Estimated by a model fitted to DFT

thallium(0001)/ilmenite-type magnesium titanate (10−14) was studied in estimated r²SCAN+rVV10 (remark: this method failed a lab check: a work of adhesion's change between two substrates), where its interface separation energy equals 0.5 J/m². Within estimated r²SCAN+rVV10, the orthorhombic LaOS(201)/tetragonal actinium oxybromide (001) interface is found to have a work of separation per unit area of 0.3 J/m². Within estimated r²SCAN+rVV10, P4/mmm CoPt(100) on Fd-3m LaRu2(111) is found to have a work of separation per unit area of 3.6 J/m². the rhombohedral rhodium trifluoride (01-12)/hexagonal aluminum nitride (11-20) interface was studied in estimated r²SCAN+rVV10, where its work of separation per unit area equals 2.6 J/m². Within estimated r²SCAN+rVV10, the tetragonal CuAu(110)/monoclinic zirconium trisulfide (001) interface (remark: this method failed a lab check: work of separation) is found to have a work of separation per unit area of 0.6 J/m². Within estimated r²SCAN+rVV10, the cubic aluminum arsenide (110)/cubic RbHgF3(110) interface is found to have a work of separation per unit area of 2 J/m². Within estimated r²SCAN+rVV10, the orthorhombic tantalum(V) nitride (001)/rhombohedral RbNdSe2(0001) interface is found to have a work of separation per unit area of 0.5 J/m². Within estimated r²SCAN+rVV10, the tetragonal Nb5Te4(100)/orthorhombic Sr2SnS4(010) interface (remark: this method failed a lab check: work of separation) is found to have a work of separation per unit area of 0.7 J/m². Within estimated r²SCAN+rVV10, Al3Sc(111) on BiOCl(001) (matlockite structure) (remark: this method failed a lab check: a work of adhesion's change between two substrates) is found to have an interface separation energy of 0.4 J/m². Within estimated r²SCAN+rVV10, the trigonal IrGe4(10-11)/cubic yttrium dihydride (110) interface is found to have a work of separation per unit area of 1.7 J/m². Within estimated r²SCAN+rVV10, iridium(001)/Zr-terminated orthorhombic perovskite-type calcium zirconate (010) (remark: this method failed a lab check: a work of adhesion's change between two substrates) is found to have an interface separation energy of 1.8 J/m². Within estimated r²SCAN+rVV10, CoAl(110) on Al2SiO5(101) (andalusite structure) (remark: this method failed a lab check: a work of adhesion's change between two substrates) is found to have an interface separation energy of 1 J/m². Pm-3n Cr3Si(100) on I-43d Cu15Si4(100) was studied in estimated r²SCAN+rVV10, where its work of separation per unit area equals 3.8 J/m². the cubic YbIn(110)/orthorhombic disilicon dinitride oxide (110) interface was studied in estimated r²SCAN+rVV10 (remark: this method failed a lab check: work of separation), where its work of separation per unit area equals 2.3 J/m². Within estimated r²SCAN+rVV10, the cubic copper(110)/orthorhombic zirconium monosilicide (001) interface is found to have a work of separation per unit area of 3.2 J/m². Pa-3 MgTe2(110) on P42/mnm SnO2(110) was studied in estimated r²SCAN+rVV10, where its work of separation per unit area equals 1.5 J/m².